- Ba2Er3Te3Se3 (P4/mmm): ML-DFT-PBEsol ρ(300 K) 39.3 μΩ cm
- Fe₂Hf₃Si₃ (Cmcm): ML-DFT-r2SCAN ρ(300 K) 59 μΩ cm
- orthorhombic Ge₅Y₃: ML-DFT-r2SCAN ρ(300 K) 128 μΩ cm
- YZrNi2Si2 (P-6m2): ML-DFT-r2SCAN ρ(300 K) 30.5 μΩ cm
- LaMg₂Pd (Cmcm): ML-DFT-r2SCAN ρ(300 K) 44.5 μΩ cm
- Al₄Nb₅ (P6₃/mcm): ML-PBEsol+SOC ρ(300 K) 61 μΩ cm
- MgNbPd₆ (P6̄m2): ML-PBEsol+SOC ρ(300 K) 26.7 μΩ cm
- Y2CoNiGe4 (Amm2): ML-DFT-r2SCAN ρ(300 K) 30.5 μΩ cm
- Y8As4Se3 (C2/m): ML-DFT-r2SCAN ρ(300 K) 43.9 μΩ cm
- GdMgNi (P6̄2m): ML-DFT-PBEsol ρ(300 K) 56 μΩ cm
- As₂Hf₂In₄Nb₆Si₅ (I4/mmm): ML-DFT-r2SCAN ρ(300 K) 35.5 μΩ cm
- HfP₂Pd₂ (P3̄m1): ML-PBEsol+SOC ρ(300 K) 31.7 μΩ cm
- BaPdZn (P2₁3): ML-DFT-r2SCAN ρ(300 K) 35.6 μΩ cm
- CaFe₂Ge₂ (I4/mmm): ML-DFT-PBEsol ρ(300 K) 48 μΩ cm
- GaNi₂O₄ (R3m): ML-DFT-PBEsol ρ(300 K) 62 μΩ cm
- NiPtSc₂Se₃ (P3m1): ML-DFT-r2SCAN ρ(300 K) 81 μΩ cm
- CuFeHf (Cmcm): ML-DFT-r2SCAN ρ(300 K) 32.6 μΩ cm
- Sc2MgO (P63/mmc): ML-DFT-r2SCAN ρ(300 K) 31.7 μΩ cm
- KPa2ScP4 (R-3m): ML-DFT-PBEsol ρ(300 K) 70 μΩ cm
- FeHo₂Zn₂ (P4/mbm): ML-DFT-r2SCAN ρ(300 K) 75 μΩ cm
- Hf₂N₃NbSc₃ (I4̄2d): ML-DFT-PBEsol ρ(300 K) 48 μΩ cm
- AlIn₅Sr (P4/mmm): ML-DFT-PBEsol ρ(300 K) 17.7 μΩ cm
- BaGe₆ (Cmcm): ML-DFT-r2SCAN ρ(300 K) 40.9 μΩ cm
- CuAu3 (Pm-3m): ML-DFT-r2SCAN ρ(300 K) 4.8 μΩ cm
- Mn2FeGe (F-43m): ML-DFT-PBEsol ρ(300 K) 74 μΩ cm
- CrRa₃W₄Zn₆ (Cm): ML-DFT-r2SCAN ρ(300 K) 99 μΩ cm
- Ru₃Sn₆Ti₁₉V₂W₂ (C222): ML-DFT-PBEsol ρ(300 K) 167 μΩ cm
- As₂Sn₃ (P4̄2m): ML-DFT-PBEsol ρ(300 K) 40.7 μΩ cm
- IrV2O7 (Cmmm): ML-DFT-r2SCAN ρ(300 K) 46.2 μΩ cm
- CuFe₂PdTb₂ (P6̄2m): ML-DFT-r2SCAN ρ(300 K) 73 μΩ cm
- NNb₂Zn (P6₃/mmc): ML-DFT-r2SCAN ρ(300 K) 43.2 μΩ cm
- Ag₂SnZn₂ (P4/mbm): ML-DFT-PBEsol ρ(300 K) 11.5 μΩ cm